{"compound": "Tl6In2ON", "space_group": "No. 225", "method": "ML-r2SCAN+rVV10", "θ_Debye [K]": 139}
{"compound": "intermetallic SrSc", "space_group": "No. 63", "method": "ML-r2SCAN", "gravimetric heat capacity at constant volume (298 K) [J/(g K)]": 0.375}
{"compound": "Sr4NbBiPt2O12", "space_group": "C2/m", "method": "ML-r2SCAN", "m*_DOS,h [m_0]": 3.24}
{"compound": "scandium nickel gallium germanide Sc3NiGa3Ge2", "space_group": "No. 189", "method": "ML-r2SCAN", "CIELAB lightness": 76.4}
{"compound": "strontium tantalum oxide Sr4Ta6O19", "space_group": "No. 197", "method": "ML-r2SCAN", "E_coh (SOC) [eV per atom]": 6.88}
{"compound": "Mg6Ga5Si", "space_group": "P3m1", "method": "ML-r2SCAN", "cohesion energy [eV per atom]": 2.51}
{"compound": "barium zirconium tungsten oxide BaZr3W8O31", "space_group": "No. 216", "method": "ML-r2SCAN", "vibrational free energy at 100 K [meV per atom]": 67.6}
{"compound": "Hf2Al4Te6As6Au3", "space_group": "No. 129", "method": "ML-r2SCAN+rVV10", "ρλ along the most favorable axis [×10⁻¹⁶ Ω m²]": 27.1}
{"compound": "CrTc7H8O16", "space_group": "C2", "method": "ML-r2SCAN+U", "elastic stiffness C44 [GPa]": 60.0}
{"compound": "titanium strontium nickel germanide Ti2SrNi5Ge2", "space_group": "No. 127", "method": "ML-r2SCAN", "elastic stiffness C12 [GPa]": 94}
{"compound": "CuGeF6", "space_group": "No. 2", "method": "ML-HSE06", "high-frequency polarizability α_∞ [Å³ per formula unit]": 6.39}
{"compound": "BiFeS3", "space_group": "R3c", "method": "ML-r2SCAN", "average LO phonon energy [meV]": 29.3}
{"compound": "scandium ruthenium manganese germanide Sc3RuMn2Ge3", "space_group": "No. 31", "method": "ML-r2SCAN", "imaginary part of the interband dielectric function at 1.5 eV": 22.8}
{"compound": "LiFeCuPbS4", "space_group": "P21", "method": "ML-r2SCAN", "largest site-resolved magnetic moment [μ_B]": 3.44}
{"compound": "potassium sodium lithium phosphide K6NaLi2P3", "space_group": "No. 10", "method": "ML-r2SCAN+rVV10 shifted to the HSE06 gap", "estimated absorption edge offset above E_g [eV]": 0.274}
{"compound": "Y4In2Si3C4", "space_group": "Cmmm", "method": "ML-r2SCAN", "imaginary part of the interband dielectric function at 2 eV": 14.9}
{"compound": "barium calcium cadmium fluoride BaCa2CdF8", "space_group": "No. 47", "method": "ML-r2SCAN", "c-axis hole mass m_h,c [m_0]": 6.0}
{"compound": "SrGdAgSeS2", "space_group": "No. 63", "method": "ML-r2SCAN+rVV10 shifted to the HSE06 gap", "direct absorption onset at α = 10 μm⁻¹ [eV]": 3.62}
{"compound": "zinc indium tin nitride ZnIn3SnN5", "space_group": "No. 71", "method": "ML-r2SCAN+rVV10 shifted to the HSE06 gap", "direct absorption onset at α = 10 μm⁻¹ [eV]": 2.58}
{"compound": "intermetallic Mg4SnBi", "space_group": "No. 12", "method": "ML-r2SCAN", "DOS at E_F [per eV per atom]": 0.300}
{"compound": "Mo3Pt5", "space_group": "P4/mmm", "method": "ML-r2SCAN", "imaginary part of the interband dielectric function at 1 eV": 65}
{"compound": "C7H7AgO3S", "space_group": "No. 14", "method": "ML-r2SCAN", "r2SCAN E_g w/o SOC [eV]": 3.38}
{"compound": "copper nickel selenide Cu3NiSe4", "space_group": "No. 215", "system": "Y_Cu", "method": "ML-HSE06", "remark": "further charges may be stable", "(0/-) CTL below the CBM [eV]": 0.20}
{"compound": "Ca4Zn4Al", "space_group": "I4/mmm", "method": "ML-r2SCAN", "largest principal plasma frequency [eV]": 4.53}